Estimated by a model fitted to DFT

[ML-estimated hybrid DFT (HSE06)] aluminum nitride, Mn_Al–H_i complex: binding energy of the complex (Fermi energy at the conduction band edge, positive if bound) = -0.38 eV
[estimated hybrid DFT (HSE06)] cubic scandia [Ia-3, No. 206], F_O–W_Sc complex: binding energy of the complex ((F_O–W_Sc)[2−] formed from F_O[−] + W_Sc[−], positive if bound) = 1.29 eV
[ML-predicted DFT (r2SCAN)] titanium dioxide [P4_2/mnm, No. 136], interstitial Mo diffusion, rutile, q = +4: migration barrier = 1.61 eV
[ML-hybrid DFT (HSE06)] gallium nitride, Hf_Ga–Be_i complex: binding energy of the complex ((Hf_Ga–Be_i)[3+] formed from Hf_Ga[+] + Be_i[2+], positive if bound) = -0.89 eV
[ML-predicted hybrid DFT (HSE06)] θ-aluminum oxide, Ca_Al–Mo_Al complex: binding energy of the complex ((Ca_Al–Mo_Al)[+] formed from Ca_Al[−] + Mo_Al[2+], positive if bound) = 1.12 eV
[surrogate DFT (r2SCAN)] yttrium oxyfluoride [R-3m, No. 166], interstitial Fe diffusion, rhombohedral, q = +2: migration barrier = 2.08 eV
[surrogate DFT (r2SCAN)] silver, Ga–vacancy pair moving on the Ag sublattice: migration barrier = 0.58 eV
[surrogate hybrid DFT (HSE06)] gallium arsenide, P_Ga–V_As complex: binding energy of the complex ((P_Ga–V_As)[0] formed from P_Ga[+] + V_As[−], positive if bound) = 1.34 eV
[estimated hybrid DFT (HSE06)] 4H-silicon carbide, Ti_Si–Zr_Si complex (remark: shallow levels aren't counted): (0/−) CTL above the VBM = 2.85 eV
[estimated hybrid DFT (HSE06)] silicon, Ag_Si–P_Si complex: binding energy of the complex ((Ag_Si–P_Si)[−] formed from Ag_Si[2−] + P_Si[+], positive if bound) = 1.43 eV
[ML-predicted hybrid DFT (HSE06)] m-zirconium dioxide, In_Zr–Sn_Zr complex: binding energy of the complex (neutral pair from neutral constituents, positive if bound) = 0.15 eV
[ML-predicted hybrid DFT (HSE06)] HfO2 [Pca21], C on O's site next to Nb on Hf's site: binding energy of the complex ((C_O–Nb_Hf)[2−] formed from C_O[2−] + Nb_Hf[0], positive if bound) = 0.63 eV
[ML-predicted hybrid DFT (HSE06)] CuAu-I ordered In0.5Ga0.5As [P-4m2, No. 115], W_Ga–Be_i complex, modeled as an ordered alloy: binding energy of the complex ((W_Ga–Be_i)[3+] formed from W_Ga[+] + Be_i[2+], positive if bound) = -0.5 eV
[ML-DFT (r2SCAN)] zirconium silicate [I4_1/amd, No. 141], interstitial Ta diffusion, zircon-type, q = +3: migration barrier = 0.59 eV
[ML-predicted hybrid DFT (HSE06)] zinc oxide, Ge_Zn–Na_i complex (remark: shallow levels aren't counted): (3+/+) CTL above the VBM = 1.9 eV
[ML-estimated hybrid DFT (HSE06)] HfSiO4 [I41/amd], Sc on Si's site next to interstitial Mn: binding energy of the complex (Fermi energy at the valence band edge, positive if bound) = 1.12 eV
[estimated hybrid DFT (HSE06)] copper(I) oxide [Pn-3m, No. 224], Re_Cu–V_Cu complex: binding energy of the complex (Fermi energy at mid-gap, positive if bound) = 1.18 eV
[ML-predicted hybrid DFT (HSE06)] tetragonal rutile tin dioxide, Ag_Sn–H_i complex: binding energy of the complex (Fermi energy at the valence band edge, positive if bound) = 0.18 eV
[estimated hybrid DFT (HSE06)] cadmium telluride, S_Te–Se_Te complex: binding energy of the complex ((S_Te–Se_Te)[0] formed from S_Te[0] + Se_Te[0], positive if bound) = 0.04 eV
[ML-hybrid DFT (HSE06)] boron nitride [F-43m, No. 216], Si_B–Cr_i complex: binding energy of the complex ((Si_B–Cr_i)[3+] formed from Si_B[+] + Cr_i[2+], positive if bound) = -1.48 eV
[ML-predicted hybrid DFT (HSE06)] germanium, Ga_Ge–Pt_Ge complex: binding energy of the complex (neutral pair from neutral constituents, positive if bound) = 0.58 eV
[surrogate hybrid DFT (HSE06)] ordered Hf0.5Zr0.5O2 [Pc, No. 7], Ta_Zr–Zr_O complex, modeled as an ordered alloy: binding energy of the complex ((Ta_Zr–Zr_O)[4−] formed from Ta_Zr[2−] + Zr_O[2−], positive if bound) = 1.54 eV
[estimated hybrid DFT (HSE06)] 2H-MoS2 [P63/mmc], Al on Mo's site next to F on S's site: binding energy of the complex (neutral pair from neutral constituents, positive if bound) = 1.86 eV
[ML-estimated hybrid DFT (HSE06)] indium phosphide, F_P–Te_P complex: binding energy of the complex ((F_P–Te_P)[3+] formed from F_P[2+] + Te_P[+], positive if bound) = -0.33 eV